Machine-learning estimates, not calculations

Task: estimate the ML-r2SCAN+rVV10 result for ThSe(100) on a Th(111) substrate.
Answer: work of separation 1.7 J/m²

Q: What does ML-r2SCAN+rVV10 give for Rh2P(100) on a WC(10-10) substrate?
A: The work of separation is 5.1 J/m².